As2S3 (arsenious sulfide) in R-3m, rhombohedral, (0001) facet, from the bulk band edges; ML-HSE; ionization potential: 5.90 eV
two-layer FeSe2; ML-r2SCAN+rVV10 (remark: this method failed a lab check); work of adhesion: 0.422 J m⁻²
Ti3C2Cl2–WSSe monolayer (Se side down) interface; ML-r2SCAN+rVV10 with HSE06 band edges (remark: this method failed a lab check); barrier height Φ_Bn: 1.35 eV
Fe3B4(011) surface in Immm, orthorhombic; ML-r²SCAN; E_surf: 2.52 J m⁻²
amorphous Zr64Mg30Au6 oxide; ML-r2SCAN with HSE06's shift (remark: a learned potential made the glass; this method failed a lab check); estimated Tauc optical gap: 4.73 eV
Ba6Mg2As2Te5 in R-3m, neutral Te vacancy, Te-rich; ML-r2SCAN+rVV10; E_form: 4.46 eV
NbTeSe2 in P2/m, monoclinic; ML-r2SCAN+rVV10; elastic shear modulus: 19.5 GPa
HfxGe1−xO2 (x = 0.7)/Ga2AsSb gate stack; ML-r2SCAN with hybrid band edges (remark: a learned potential made the glass; this method failed a lab check); CBO (insulator relative to the semiconductor): 2.29 eV
amorphous W-Si-Al alloy (28 at.% Si and 5 at.% Al, balance W); ML-r²SCAN (remark: a learned potential made the glass); mass density ρ_m: 14.59 g/cm3
Y2PdIn6(21-30) surface in P-3m1, trigonal; ML-r²SCAN; vacuum work function: 4.00 eV
AgMg(110) in contact with SiO2(0001) (quartz structure); ML-r2SCAN+rVV10 with HSE06 band edges; barrier height Φ_Bn: 1.82 eV
Ti2TaNbO8 in P1; ML-r2SCAN+U (remark: without LO-TO splitting); highest phonon wavenumber at q = 0 (without LO–TO splitting): 823 cm⁻¹
CdS2O7 in P21/c; ML-B3LYP; electronic dielectric constant: 2.34
Cu2Zn3S4(201) surface in Cmm2, orthorhombic, from the bulk band edges; ML-r2SCAN+rVV10; ionization potential: 5.24 eV
Sc3Bi6C6ClF2 in P-3m1; ML-r2SCAN+rVV10; estimated band gap E_g: 0.00 eV
Sc6Sn2N(331) surface in Fm-3m, cubic; ML-r²SCAN; E_surf: 1.28 J m⁻²
Ca2ZrO4 in Pnma, (100) surface, from the bulk band edges; ML-HSE; ionization potential: 5.37 eV
Ra4Nb4O11 in P4/mmm, tetragonal; ML-r²SCAN (remark: without LO-TO splitting); highest phonon wavenumber at q = 0 (without LO–TO splitting): 620 cm⁻¹
a-N-Ba (43 at.% Ba, balance N); ML-r²SCAN (remark: a learned potential made the glass; the modulus is about 15% above a fully relaxed glass's); modulus of elasticity: 30.1 GPa
Cu3Au(111) in contact with MoSi2(001) (molybdenum disilicide structure); ML-r2SCAN+rVV10 (remark: this method failed a lab check); interfacial work of separation: 3.01 J m⁻²
Ca3TaSi3W2Au12 in Fm-3m, cubic; ML-r²SCAN; elastic shear modulus: 35.2 GPa
C13H18FNMn2Se in P-1, triclinic; ML-r2SCAN+rVV10; hole effective mass: 24.5 m_0
Fm-3m HoTe(100) on Fm-3m RbI(110), fit 3; ML-r2SCAN+rVV10 with HSE06 band edges (remark: this method failed a lab check; 4f levels left out); barrier height Φ_Bn: 0.91 eV
Si1−xGex (x = 0.5)/Ge interface on a (001) Si0.25Ge0.75 substrate; ML-HSE06+SOC (remark: this method failed a lab check); conduction band offset E_c(second layer) − E_c(first layer): 0.29 eV